Surrogate-model predictions for known or invented materials

We ran ML-r²SCAN on Ag1 Br6 F16 Ga6 Pt1 [P-1, #2] (calculated at 300 K) and found that its 90% thermal conductivity accumulation frequency is 152 cm⁻¹.
We ran ML-r²SCAN on PbBa3Se4 [Cmmm] (at 300 K) and found that its 90% thermal conductivity accumulation frequency is 104 cm⁻¹.
We ran ML-r²SCAN on Ba1 Be2 Ca1 F8 [I-4, #82] (calculated at 300 K) and found that its 90% thermal conductivity accumulation frequency is 199 cm⁻¹.
We ran ML-r²SCAN+rVV10 on SiGeSbAsSe2 [Pnna] (at 300 K) and found that its 90% thermal conductivity accumulation frequency is 105 cm⁻¹.
We ran ML-r²SCAN+rVV10 on Cl2 K1 Na1 [C2/c, #15] (calculated at 300 K) and found that its 90% thermal conductivity accumulation frequency is 141 cm⁻¹.
We ran ML-r²SCAN+rVV10 on RbMnCl3 [Pnma] (at 300 K) and found that its 90% thermal conductivity accumulation frequency is 124 cm⁻¹.
When Al1 As8 Ga7 [F-43m, #216] (calculated at 300 K) is calculated with ML-r²SCAN+rVV10, the 90% thermal conductivity accumulation frequency is 109 cm⁻¹.
When K2Hf2Se5 [C2/c] (at 300 K) is calculated with ML-r²SCAN+rVV10, the 90% thermal conductivity accumulation frequency is 96 cm⁻¹.
When Co1 Na2 O3 [C2/m, #12] (calculated at 300 K) is calculated with ML-r²SCAN+U, the 90% thermal conductivity accumulation frequency is 289 cm⁻¹.
When Be2 O7 Si1 Sm2 [P-42<sub>1</sub>m, #113] (calculated at 300 K) is calculated with ML-r²SCAN, the 90% thermal conductivity accumulation frequency is 167 cm⁻¹.
When LiRhSe2 [R-3m] (at 300 K) is calculated with ML-r²SCAN+rVV10, the 90% thermal conductivity accumulation frequency is 147 cm⁻¹.
When BaMgMn2O6 [Aem2] (at 300 K) is calculated with ML-r²SCAN+U, the 90% thermal conductivity accumulation frequency is 352 cm⁻¹.
When Dy1 Ho1 Na2 O16 S4 [I4/mmm, #139] (calculated at 300 K) is calculated with ML-r²SCAN, the 90% thermal conductivity accumulation frequency is 166 cm⁻¹.
When Se5 Sn6 Te1 [P6<sub>3</sub>mc, #186] (calculated at 300 K) is calculated with ML-r²SCAN+rVV10, the 90% thermal conductivity accumulation frequency is 93 cm⁻¹.
We ran ML-r²SCAN+rVV10 on In2 K1 Se3 Te1 Tl1 [P2<sub>1</sub>, #4] (calculated at 300 K) and found that its 90% thermal conductivity accumulation frequency is 90 cm⁻¹.
We ran ML-r²SCAN on NaFeSb [P4/nmm] (at 300 K) and found that its 90% thermal conductivity accumulation frequency is 113 cm⁻¹.